Q: What does ML-r2SCAN+rVV10 give for Al-Si-Bi-O glass (cation ratio Al:Si:Bi = 63:22:15) (remark: a learned potential made the glass)?
A: The mass per unit volume is 4.02 g/cm^3.